Machine-learning estimates for possibly hypothetical materials (not simulated directly).

compound  functional  remark  n-SBH [eV]
WSe2 monolayer in contact with Ti2CCl2  ML-r2SCAN+rVV10 with HSE06 band edges  this method failed a lab check  1.25